Estimates, from a fitted model

ML-estimated static dielectric constant ε_s:
SrCS$_3$: 10
KSCNb: 14
BaPt(SiO$_3$)$_3$: 7.2
SrZr(GeO$_3$)$_3$: 10
Y$_4$Mn$_2$Fe$_2$WO$_{15}$: 22
Ca$_4$Ta$_2$CuWO$_{13}$: 28
LiMg$_{0.8}$Hg$_{0.2}$Sb: 16
NaTlSe2: 18
Sr2Y0.6Ho0.4NbNd0.016O6.032: 29
Mn$_2$SeBr$_2$O$_3$: 7.9
CaH2Se2O6 (P-1): 7.6
La$_{1.8}$Gd$_{0.2}$O$_3$ (P$\bar{3}$m1): 21
Sr$_9$Nb$_2$ZnSn$_2$O$_{11}$: 15
Ba3SmNb3O12: 43
Ca2CuGe2O7: 11
DyFeGeO$_5$: 15
Sr$_5$Ta$_{2.71}$Nb$_{1.29}$O$_{15}$: 34
Na$_{1.47}$Ag$_{0.53}$MoO$_4$: 8
BeGdSiO$_4$(OH): 10
Na$_3$VO$_4$: 6.9
MgTa$_2$TiO$_8$: 28
As$_5$O$_{14}$Sm: 9
Zn$_2$PdSe$_4$: 13
TmRhO$_3$: 14
GeF: 14
KB5.42Br0.25: 9
Rb$_3$NaV$_2$O$_7$: 7.7
NiIn$_2$O$_4$: 11
Ba3Ni0.3Mg0.7Nb2O9: 28
Y$_2$ZrMnTe$_6$: 25
AgInSiS$_4$: 9
O$_4$PbZr (Pbcn): 22